Estimates, from a fitted model

Columns: ML-estimated band gap [eV]; ML-estimated volume per atom [Å³]; ML-estimated bulk modulus [GPa]
Cs2Zr0.9Hf0.1Br6 3.6, 35.6, 12
Lu2Pb2O7 (Fd-3m) 2.7, 13.22, 170
InSb0.96Bi0.04 (F-43m) 0.16, 34.3, 47
YLuPd2O5 1.6, 12.42, 160
Cs4HgSe3.8S0.2HO0.5 1.8, 35.0, 15
Se0.3S0.7 2.3, 26.1, 10
Ba3IrSe7 1.0, 28.4, 39
As0.2P0.8 (Cmce) 0.19, 19.93, 30